A fitted model's guesses for known or invented materials (not first-principles results):

Crystal, Functional, Remark, Result
PbTi0.25Ge0.75O3/NaNb0.5Sb0.5O3 on SrGeO3(001), an ML model of a dielectric-dependent hybrid + SOC, this method failed a lab check, barrier height for holes going from PbTi0.25Ge0.75O3 to NaNb0.5Sb0.5O3 1.65 eV
LaLuO3/PbHf0.5Ti0.5O3 on Ba0.5Sr0.5Hf0.5Sn0.5O3(001), an ML model of a dielectric-dependent hybrid + SOC, this method failed a lab check, barrier height for holes going from LaLuO3 to PbHf0.5Ti0.5O3 -0.47 eV
"CaZr0.5Sn0.5O3/KTaO3 heterojunction, pseudomorphic on YInO3(001)", an ML model of a dielectric-dependent hybrid + SOC, this method failed a lab check, barrier height for holes going from CaZr0.5Sn0.5O3 to KTaO3 -0.55 eV
"β-In0.5Ga1.5O3/β-Al0.75Ga1.25O3 heterojunction, pseudomorphic on β-Al1.5In0.25Ga0.25O3(010)", an ML model of a dielectric-dependent hybrid + SOC, this method failed a lab check, barrier height for holes going from β-In0.5Ga1.5O3 to β-Al0.75Ga1.25O3 0.08 eV
"LaSc0.5In0.5O3/KTa0.25Nb0.75O3 heterojunction, pseudomorphic on AgNbO3(001)", an ML model of a dielectric-dependent hybrid + SOC, this method failed a lab check, barrier height for holes going from LaSc0.5In0.5O3 to KTa0.25Nb0.75O3 0.08 eV
"LaAl0.75Sc0.25O3/BiAlO3 heterojunction, pseudomorphic on CaTi0.75Ge0.25O3(001)", an ML model of a dielectric-dependent hybrid + SOC, this method failed a lab check, barrier height for holes going from LaAl0.75Sc0.25O3 to BiAlO3 -0.86 eV
"β-In0.25Ga1.75O3/β-AlIn0.25Ga0.75O3 heterojunction, pseudomorphic on β-Ga2O3(−201)", an ML model of a dielectric-dependent hybrid + SOC, this method failed a lab check, barrier height for holes going from β-In0.25Ga1.75O3 to β-AlIn0.25Ga0.75O3 0.20 eV
"β-Al0.5In0.25Ga1.25O3/β-Al1.5Ga0.5O3 heterojunction, pseudomorphic on β-Al1.5Ga0.5O3(010)", an ML model of a dielectric-dependent hybrid + SOC, this method failed a lab check, barrier height for holes going from β-Al0.5In0.25Ga1.25O3 to β-Al1.5Ga0.5O3 0.33 eV